Surrogate-model predictions

- orthorhombic Ru2Si(001) on top of cubic rhodium(100): ML-r2SCAN+rVV10 work of separation 4.82 J/m²